Estimates from a network trained on simulations for materials that may not exist (not calculations).

When Ba2FeVO6 (P21/m) is calculated with ML-r2SCAN+U and HSE06, the clamped-ion dielectric permittivity ε(∞) is 4.65.
We ran ML-r2SCAN+rVV10 on P213 RuSi(110) on I-43d Bi4Ge3O12(110) (remark: this method failed a lab check) and found that its separation work is 1.80 J/m².
When monoclinic AlAu$_6$Zr$_2$ (C2/m) is calculated with ML-r2SCAN, the G-modulus is 41.4 GPa.
We ran ML-r2SCAN+rVV10 on a learned potential's paths on Sr hopping between interstitial positions in triclinic Ca$_4$Sr$_2$Si$_3$ (P$\bar{1}$) (path: the easiest) and found that its barrier height for migration is 0.43 eV.